Estimated by a model fitted to DFT

[ML-predicted r²SCAN+rVV10] NbP(101) on top of cubic CdS(100) (remark: this method failed a lab check: work of separation): work of separation = 2.41 J/m²
[ML-predicted r²SCAN+rVV10] KCl(110) on top of CaTiO3(100): work of separation = 0.48 J/m²
[ML-predicted r²SCAN+rVV10] Sr2ZnN2(001) on top of Ca2PI(10-14): work of separation = 0.63 J/m²
[ML-predicted r²SCAN+rVV10] P42/nmc ZrO2(101) on P-3m1 MgCl2(0001): work of separation = 0.34 J/m²